Estimates for ideal, clean interfaces

We ran estimated r2SCAN+rVV10 on Fe(110) on BeO(10−10) (wurtzite structure) (remark: this method failed a lab check: a work of adhesion's change between two substrates) and found that its interface separation energy is 1.46 J m⁻². When CdF2(111) on LiZnN(110) is calculated with estimated r2SCAN+rVV10, the work of separation per unit area is 1.51 J m⁻². We ran estimated r2SCAN+rVV10 on AlO2H(100) on PbS(110) and found that its work of separation per unit area is 0.51 J m⁻². We ran estimated r2SCAN+rVV10 on ZrSi2(001) on PaN(100) and found that its work of separation per unit area is 2.27 J m⁻².